## C₄H₉NO₃ [No. 19]
ML-r2SCAN+rVV10 results
energy separation between the two highest valence bands: 0.00 eV

## Ru₃Rh₅ [No. 25]
ML-r²SCAN results
lowest unscreened intraband plasma energy over electric-field directions: 6.2 eV

## Mn₂Co₂RhTeAl₂ [No. 115]
ML-r²SCAN results
ε″ (interband, 1.25 eV): 16

## LaPt₅/BP (001) interface
ML-r2SCAN with HSE06 band edges results
remark: this method failed a lab check
Schottky barrier height for holes: 0.7 eV

## Na₄Mg₂GaAgS₁₄ [No. 12]
ML-r2SCAN+rVV10 results
electron effective mass along c: 1.8 m_e

## Pd₂Cu₈AgAu₁₃ [No. 65]
ML-r²SCAN results
reflectance at the dip minimum: 52 %

## Sr₄PdRh₃ [No. 25]
ML-r²SCAN results
remark: probably metallic, and in good metals electrons carry most of the heat
minimum phonon thermal conductivity: 0.45 W/m·K

## W₂Nb [No. 164]
ML-r²SCAN results
Fermi-level density of states: 0.44 per eV per atom

## CdGe(CH₂)₃ [No. 14]
ML-r2SCAN+rVV10 and r2SCAN results
infrared intensity I_IR of the strongest IR-active phonon: 192 km/mol

## Cs₂CeScTe₄ [No. 10]
ML-r2SCAN+rVV10 shifted to the HSE06 gap results
Abbe number V_d: 11

## ZrWTeO₈ [No. 5]
ML-r2SCAN shifted to the HSE06 gap results
birefringence at 589 nm: 0.08

## ZnB₂O₃F₂ [No. 157]
ML-HSE results
optical index n: 1.57